Approximate values from a learned model for real and hypothetical materials (not simulated directly).

| compound | symmetry | theory | interband part of Im ε(ω) at a photon energy of 0.5 eV |
|---|---|---|---|
| Ba₂Ir₂Si₂B | No. 12 | ML-r²SCAN | 17 |
| Sc2Co3Si2 | R3m | ML-r²SCAN | 31 |
| Mn2Zr2InAl3 | Cm | ML-r²SCAN | 48 |
| U₃ScN₅ | No. 193 | ML-r²SCAN+rVV10 | 26 |
| Mg₄RhPd₅ | No. 123 | ML-r²SCAN | 77 |
| Sr2Zn9In13Ag18Ir4 | I-42m | ML-r²SCAN | 125 |
| AgScMnRh | No. 99 | ML-r²SCAN | 57 |
| YTe₄ | No. 127 | ML-r²SCAN | 23 |
| SrPd₂Si | No. 58 | ML-r²SCAN | 38 |
| HfPd6Zn6 | Immm | ML-r²SCAN | 101 |
| Zr₂GaGe | No. 38 | ML-r²SCAN | 26 |
| BaSc₂Au₃ | No. 63 | ML-r²SCAN | 69 |